Output of a DFT surrogate for known or invented materials (not simulated directly):

Crystal  Space group  Case  Theory  Remark  Result
Rb2MnTaS4  Fddd  -  ML-HSE06  -  estimated band gap 2.20 eV
CdMg2Se4Zn  I-42m, No. 121  (110) slab, from the bulk band edges  ML-r2SCAN+rVV10  -  ionization energy 6.31 eV
V2RhIr3  Cmmm  -  ML-r2SCAN  -  bulk modulus 312 GPa
Ca4O6Zr  R-3c, No. 167  -  ML-r2SCAN  -  electronic permittivity by r2SCAN 3.82
Be3NiRu6Ti6  P4/mmm, No. 123  -  ML-r2SCAN  without LO-TO splitting  top optical phonon 490 cm-1
Al2Lu2Mo6N3  Cm, No. 8  (010) slab  ML-RPBE  -  adsorption energy of H by RPBE -0.83 eV
Hf2Si/Ga2AsSb(001) interface  -  -  ML-r2SCAN with HSE06 band edges  this method failed a lab check  electron barrier 0.09 eV
Ba5O9Sn2  I4/mmm, No. 139  -  ML-r2SCAN  -  energy of formation -2.65 eV/atom